{"compound": "sodium scandium hafnium oxide (NaScHfO4)", "space_group": "Pnma", "method": "ML-HSE06 hybrid DFT", "high-frequency relative permittivity": 3.70}